This document contains no calculations or measurements, only machine-learned estimates of what each named method would give. Some random noise has been added.

The interstitial-to-cluster binding energy obtained with estimated HSE for molybdenum at an interstitial site trapped by a vacant site bordered by two Ga in substitutional positions in Si (remark: all defects neutral) is 2.45 eV.
The predicted best-site segregation energy (interface minus semiconductor interior) for an extra chlorine atom between lattice sites at the ZrGe2 (C49)/SiGe(100) interface (remark: an idealized interface), using estimated r²SCAN, is about -3.8 eV.
As for Pt(111) on SnO2(110) with hydrogen at 3.1 atoms per nm² where the two meet (remark: not checked against measurements), the relaxed separation work (lower of the values for leaving the impurity on the film or on the substrate) with estimated r²SCAN comes out at 0.8 J m-2.
For Mo on Ga's site next to interstitial C in zinc-blende GaP (F-43m), the pair binding energy for neutral defects (isolated defects minus complex) at the estimated HSE level of theory is 2.52 eV.
The estimated HSE prediction for the pairing energy (neutral defects, positive if bound) of Ni on Al's site next to interstitial C in zinc-blende AlAs (F-43m) is 1.8 eV.
With the estimated HSE functional, the binding energy (positive if they attract) (between neutral defects) for the Sb_Ge–Nb_Ge pair in zinc-blende SiGe (alloy in an ordered configuration) works out to 0.45 eV.
In estimated HSE, the interstitial binding energy (relative to the existing neutral cluster and a distant neutral interstitial, positive if bound) associated with the defect in diamond cubic Si made by adding one carbon atom in an interstitial position to the Ga2V cluster is about 5.4 eV.
In the estimated HSE description of O in an interstitial position next to Sc in an interstitial position in zinc-blende Si0.5Ge0.5 (F-43m, an ordered alloy), the E_bind for neutral defects (isolated defects minus complex) is 1.18 eV.
Note on an interstitial fluorine atom at the junction of Ni2Ga3 and Si(100) (remark: an idealized interface): interfacial dopant segregation energy with estimated r²SCAN is about -1.6 eV.
With exchange and correlation described by estimated HSE, the binding energy E$_{b}$ for neutral defects (positive if bound) for an Y substitutional on Zn next to an interstitial Cr atom in cubic ZnSe is about 0.8 eV.
When interstitial titanium sitting between the IrSi film and the Si(110) surface (remark: an idealized interface) is treated with estimated r²SCAN, the dopant segregation energy (positive if the dopant prefers the semiconductor interior to every interface site) is -1.96 eV.
